Estimates for ideal, clean interfaces

Formula & Method & Remark & Ideal work of separation (W_sep) [J/m^2] \\
\hline
GaAs(110) deposited on B(11-20) & surrogate r2SCAN+rVV10 & - & 1.5 \\
P42/mnm TaO2(110) on Fm-3m LiF(100) & surrogate r2SCAN+rVV10 & this method failed a lab check: work of separation & 0.8 \\
P42/mnm ZnF2(100) on P63/mmc BaNiO3(11-20) & surrogate r2SCAN+rVV10 & - & 1.4 \\
ZnSnAs2(110) deposited on SiSe2(010) & surrogate r2SCAN+rVV10 & - & 0.2 \\
Ni3P(100) deposited on SrHg(100) & surrogate r2SCAN+rVV10 & - & 2.4 \\
Ta3Al2C(110) deposited on Pb3O4(100) & surrogate r2SCAN+rVV10 & this method failed a lab check: work of separation & 3.8 \\
SnO2(100) deposited on ScN(100) & surrogate r2SCAN+rVV10 & - & 1.5 \\
NiO(100) deposited on Ca4Sb2O(001) & surrogate r2SCAN+rVV10 & - & 0.8 \\
Fdd2 Y3Ge5(011) on Pnma Cr3C2(100) & surrogate r2SCAN+rVV10 & - & 3.2 \\
Ta2C(0001) deposited on IrSi(101) & surrogate r2SCAN+rVV10 & - & 5 \\
Pm-3m Sr3BiN(110) on R-3m RbLuSe2(10-14) & surrogate r2SCAN+rVV10 & - & 0.5 \\
Mo(110) deposited on tetragonal YSi2(001) & surrogate r2SCAN+rVV10 & - & 4 \\